Formula	Symmetry	Case	Method	Remark	Result
Hf7Cr2Si2Mo2As4	P4mm	-	ML-DFT-r2SCAN	-	B0 153 GPa
amorphous Ti57Sr23Ge20 oxide	-	-	ML-DFT-r2SCAN	a learned potential made the glass	per-atom formation energy -2.9 eV/atom
Ga12As4Se9S3	Cm	-	ML-r²SCAN and r²SCAN+rVV10	-	static dielectric constant ε0 11
AgScSe2 (silver scandium selenide)	P-3m1	-	ML-DFT-r2SCAN	-	hole eff. mass 0.4 m_0
Ta(OH)Cl·4H2O	P-1	-	ML-r²SCAN+rVV10	-	E_form -1.3 eV/atom
Ba7DyTm6Ir2O22	Cc	-	ML-DFT-HSE06	-	optical permittivity ε_opt 4.5
NaLuS2(10-14) on LiC(011), fit 2	-	-	ML-r²SCAN+rVV10	this method failed a lab check	W_sep 0.6 J m-2
InP0.625As0.375–In0.1875Al0.8125As0.5P0.5 heterointerface, (001) orientation, at the in-plane lattice constant of In0.25Al0.75Sb	-	-	ML-HSE06+SOC	this method failed a lab check	electron barrier from InAs0.375P0.625 into In0.1875Al0.8125As0.5P0.5 0.4 eV
B0.59N0.28Si0.08H0.05 glass (mass density 2.748 g cm⁻³)	-	-	ML-r²SCAN+rVV10	a learned potential made the glass	energy of formation ΔEf -0.4 eV/atom
amorphous La52Ti48 oxide	-	-	ML-r²SCAN with HSE06's shift	a learned potential made the glass; this method failed a lab check	estimated Eg (Tauc) 4.6 eV
amorphous W36Te28Bi23La13 oxide	-	-	ML-r²SCAN+rVV10	a learned potential made the glass	energy of formation ΔEf -2.0 eV/atom
C15H18N2O	P-1	-	ML-r²SCAN, quasi-harmonic to first order	-	mean linear thermal expansion coefficient at room temperature from r2SCAN 23 ppm/°C
ZrO2	Pca21	interstitial H	an ML model of the study of a defect (r²SCAN, against HSE06's band edges)	further charges may be stable	defect formation enthalpy at mid-gap EF under the growth conditions most favourable to the defect 1.0 eV
Zn2Ge2As3P	C2	point defect Li_{Zn}	ML-r²SCAN with HSE06 band edges	further charges may be stable	(0/-1) CTL above the VBM 0.0 eV
Hf3ZrS8 (hafnium zirconium sulfide)	R-3m	point defect H_{i}	ML-r²SCAN+rVV10 with HSE06 band edges	further charges may be stable	(0/-1) CTL above the VBM 1.7 eV
Mn2Rh2C	P-3m1	(0001) surface	ML-RPBE	-	N adsorption energy (RPBE) 0.2 eV
Ag3Bi7S12	C2/m	O on S's site, in the growth that favours it most	ML-r²SCAN with HSE06 band edges	further charges may be stable	energy of defect formation with the Fermi level at the gap centre 0.7 eV
AlP2O6NH3F	P3	-	ML-DFT-r2SCAN	-	static dielectric constant ε0 5.2
LiBaAl3N4 (lithium barium aluminum nitride)	I41/a	-	ML-r²SCAN+rVV10	-	estimated energy band gap 3.0 eV
K3MoO5 (potassium molybdenum oxide)	P-3m1	-	ML-DFT-HSE06	-	optical permittivity ε_opt 2.5
CsCaCeBiO6	P-1	-	ML-DFT-HSE06	-	estimated energy band gap 3.1 eV
VFe4W2AuO16	C2	-	ML-DFT-r2SCAN	-	static dielectric constant ε0 23
SrHfO3–PbSn0.25Zr0.75O3 heterointerface, (001) orientation, at the in-plane lattice constant of SrHfO3	-	-	an ML model of a dielectric-dependent hybrid+SOC	this method failed a lab check	hole barrier from SrHfO3 into PbZr0.75Sn0.25O3 -1.2 eV
Ca2MnZn39C15N9	Amm2	-	ML-DFT-HSE06	-	estimated energy band gap 0.0 eV